# Output of a DFT surrogate (not simulated directly)

Within ML-r2SCAN meta-GGA, Ag2SnF6 (P21/c, no. 14) is found to have a hole mass of 14 m_e.

Mn2Ga2O7 (P-1, no. 2) was studied in ML-r²SCAN+U, where its hole mass equals 6 m_e.

Sc2ZnO4 (I4/mmm, no. 139) was studied in ML-r2SCAN meta-GGA, where its hole mass equals 1.1 m_e.

C22H20N6PtS4 (P-1, no. 2) was studied in ML-r²SCAN+rVV10, where its hole mass equals 8 m_e.

KCrSi2O6 (P21/c) was studied in ML-r²SCAN+U, where its hole mass equals 12 m_e.

Within ML-r²SCAN+U, MgZr8NiO16 (P-1, no. 2) is found to have a hole mass of 5 m_e.

AlP2SeSBrCl4 (C2/c, no. 15) was studied in ML-r²SCAN+rVV10, where its hole mass equals 5 m_e.

Within ML-r²SCAN+rVV10, ordered GaSe0.75S0.25 (P3m1, no. 156) is found to have a hole mass of 0.5 m_e.